Estimates from a network trained on simulations for materials that may not exist (not first-principles results)

With ML-r²SCAN+rVV10 with HSE06 band edges, we obtain for F on Se's site in CsSnSe3 (space group P-1) (in the growth that favours it most) (remark: further charges may be stable) a defect formation energy at the valence band maximum (q = -1) of 2.5 eV.

With ML-r2SCAN, we obtain for monoclinic K$_7$PuHf$_2$Mn$_2$O$_{12}$ (space group P2$_1$, No. 4) an energy separation to the next conduction band of the same spin of 0.0 eV.

With ML-r2SCAN, we obtain for Sc6Cu3Se5SBr4 (space group C2/m) an E$_{coh}$ per atom of 4.5 eV atom⁻¹.

Calculations on orthorhombic TlAgMgSe$_2$ (space group Cmme, No. 67) with ML-r²SCAN+rVV10 shifted to the HSE06 gap yield a n (E ∥ c, λ = 589 nm) of 3.1.

With ML-r²SCAN+rVV10, we obtain for trigonal La$_8$SiSe$_4$S$_3$ (space group P3, No. 143) a reflectance at the dip minimum of 16 %.

Calculations on SrSc4Al5 (space group P4/mmm) with ML-r2SCAN yield a second-order elastic constant C$_{33}$ of 90 GPa.

With ML-HSE06, we obtain for monoclinic RbBe$_2$P$_3$O$_{10}$ (space group C2/c, No. 15) a predicted direct gap E$_g$^dir of 7.7 eV.

With ML-r2SCAN, we obtain for SrIrV2O8 (space group P-3) an in-plane (ab) hole effective mass of 6 m0.

Calculations on monoclinic Pd$_5$WC$_6$ (space group C2/m, No. 12) with ML-r2SCAN yield a predicted E$_{gap}$ with SO coupling of 0.0 eV.

Calculations on monoclinic Ag$_2$MgSiSeS$_3$ (space group Cm, No. 8) with ML-r2SCAN yield a longitudinal piezoelectric e constant maximised over direction of 0.3 C/m2.

Calculations on orthorhombic La$_3$Ir$_2$Mg (space group Pnma, No. 62) with ML-r2SCAN yield an E of 48 GPa.

Calculations on SrYAsTe (space group R3m) with ML-r²SCAN+rVV10 yield a ZPVE of 23 meV atom⁻¹.